Estimates from a network trained on simulations for possibly hypothetical materials:

## Sr2YBiSe5 (C2)
ML-r²SCAN shifted to the HSE06 gap results
refractive-index anisotropy at 589 nm: 0.22